Estimates, from a fitted model

For each compound: ML-estimated maximum zone-centre phonon frequency [cm⁻¹]; ML-estimated Debye temperature [K]; ML-estimated bulk modulus [GPa]; ML-estimated ΔH_f [eV/at.]
Lu2Ge2Cd = 223 274 87 -0.69
CaTePd2S2 = 350 231 66 -0.94
Sn0.4Ge0.6S2 (P-3m1) = 422 226 22.2 -0.46
Cs3TaTe8 = 215 121 16.5 -0.70
FeAgAsHO5 = 1659 347 84 -1.26
Sr4MnAl4Fe2O14 = 895 432 97 -2.97
LaTbO3 = 592 399 143 -3.81
MgY2MnO6 = 672 548 171 -3.21
YFeI = 253 209 42.4 -0.74
Hf0.0092Zr1.0104P0.0073Si0.9709Ni0.0005O4 = 1008 716 232 -3.53
Mg0.9Co0.1H2SO5 = 3072 517 51 -1.79
Ti0.05Zr0.95O2 (P42/mnm) = 781 628 187 -3.75
OBrN = 1548 148 8.7 0.08
GeSbCo = 283 369 114 -0.16
Ba3Sr2ZnF12 = 442 309 59 -3.92
V0.44Nb1.56SC = 639 495 199 -0.90